Values estimated by a neural network for real and hypothetical materials (not first-principles results)

Calculations on the (100) surface plane of Al4Ga4Mo4Zr (I4/mmm) with an ML model of the study of adsorption in HSE06+D4 (starting from r2SCAN's structures) yield an adsorption energy of OH by HSE06+D4 of -1.43 eV.

Calculations on the (011) surface of RbTa4Ni3PtRh4 (C2/m) with ML-r2SCAN meta-GGA yield an adsorption energy of O by r2SCAN of -1.81 eV.

Calculations on the (001) surface plane of Lu6CP (C2) with ML-RPBE yield an adsorption energy of H by RPBE of -1.04 eV.

With ML-RPBE, we obtain for the (001) surface plane of ZnCd2HgTe4 (P-4m2) an adsorption energy of CO by RPBE of 0.01 eV.

With ML-RPBE, we obtain for the (100) surface of Y5Pd4 (Cmce) an adsorption energy of H by RPBE of -0.70 eV.

With ML-RPBE, we obtain for the (31-1) surface plane of Cr2Y2C3 (C2/m) an adsorption energy of N by RPBE of -1.07 eV.

With ML-RPBE, we obtain for the (10-12) surface of Pt3Bi4Ti2 (P3) an adsorption energy of COOH by RPBE of -0.74 eV.

With ML-RPBE, we obtain for the (101) surface plane of HfSi5N4 (C2/m) an adsorption energy of N by RPBE of -0.94 eV.

With ML-RPBE, we obtain for the (0001) surface plane of NiTi2C (P6_3/mmc) an adsorption energy of H by RPBE of -1.06 eV.

Calculations on the (1-10) surface plane of InTaC (P-1) with ML-RPBE yield an adsorption energy of S by RPBE of -1.43 eV.

With an ML model of the study of adsorption in HSE06 (starting from r2SCAN's structures), we obtain for the (10-14) surface plane of Rh4HfSc3 (R-3m) an adsorption energy of H by HSE06 of -0.82 eV.

Calculations on the (100) surface plane of Rh2SiAs (Pmc2_1) with ML-RPBE yield an adsorption energy of H by RPBE of -0.20 eV.

With ML-r2SCAN meta-GGA, we obtain for the (001) surface plane of AlAu6Se2 (C2) an adsorption energy of N by r2SCAN of 1.95 eV.

With an ML model of the study of adsorption in HSE06+D4 (starting from r2SCAN+rVV10's structures), we obtain for the (010) surface of RhPd14Sb (Amm2) an adsorption energy of CO by HSE06+D4 of -2.22 eV.

Calculations on the (100) surface plane of LuGa26NbTi8SrO5 (I4mm) with ML-BEEF-vdW, on RPBE's structures yield an adsorption energy of CO by BEEF-vdW of -1.30 eV.

Calculations on the (100) surface of GeS4 (P4/mcc) with an ML model of the study of adsorption in HSE06 (starting from r2SCAN's structures) yield an adsorption energy of CH3 by HSE06 of 1.14 eV.

Calculations on the (001) surface plane of V3Se2 (I4/mmm) with an ML model of the study of adsorption in HSE06+D4 (starting from r2SCAN+rVV10's structures) yield an adsorption energy of CO by HSE06+D4 of -0.12 eV.

With ML-r2SCAN meta-GGA, we obtain for the (11-23) surface of Zr2BiC (P63/mmc) an adsorption energy of F by r2SCAN of -2.77 eV.

Calculations on the (100) surface plane of grossite Al4CaO7 with ML-RPBE yield an adsorption energy of H by RPBE of 1.98 eV.

With an ML model of the study of adsorption in HSE06+D4 (starting from r2SCAN's structures), we obtain for the (001) surface plane of PtKCs5Te2 (Pnma) an adsorption energy of OH by HSE06+D4 of -0.30 eV.

With ML-RPBE, we obtain for the (21-34) surface plane of Ni3B3RuRh2 (R-3m) an adsorption energy of S by RPBE of -1.70 eV.

Calculations on the (331) surface of Ba2MnWSe6 (Fm-3m) with ML-RPBE yield an adsorption energy of H by RPBE of 0.17 eV.

With ML-RPBE, we obtain for the (102) surface plane of BeMgPo2 (I-42d) an adsorption energy of H by RPBE of 0.93 eV.

With ML-RPBE, we obtain for the (110) surface plane of RhRuZrMg (P4mm) an adsorption energy of Cl by RPBE of -1.94 eV.

With an ML model of the study of adsorption in HSE06 (starting from r2SCAN's structures), we obtain for the (100) surface plane of Pt4Sc3La2 (P2_1/c) an adsorption energy of OH by HSE06 of -2.15 eV.

Calculations on the (101) surface plane of SnLa2O (Cmcm) with ML-r2SCAN meta-GGA yield an adsorption energy of H by r2SCAN of -0.68 eV.

Calculations on the (001) surface of Fe3Ni7Pd11Se4 (P21/c) with an ML model of the study of adsorption in HSE06+D4 (starting from r2SCAN's structures) yield an adsorption energy of H by HSE06+D4 of -0.25 eV.

With an ML model of the study of adsorption in HSE06 (starting from r2SCAN's structures), we obtain for the (103) surface of Gd2S3 (Fddd) an adsorption energy of S by HSE06 of 0.07 eV.

With ML-RPBE, we obtain for the (010) surface plane of Al2MnTi3 (Cmmm) an adsorption energy of H by RPBE of -0.77 eV.

With an ML model of the study of adsorption in HSE06 (starting from r2SCAN's structures), we obtain for the (210) surface plane of GeMo2N4 (Pnnm) an adsorption energy of H by HSE06 of -1.23 eV.

With ML-RPBE, we obtain for the (123) surface of Pd6Ga5Ge (Immm) an adsorption energy of O by RPBE of 0.68 eV.

Calculations on the (211) surface plane of anti-Th3P4-type Y4Sb3 with ML-r2SCAN meta-GGA yield an adsorption energy of C by r2SCAN of 1.52 eV.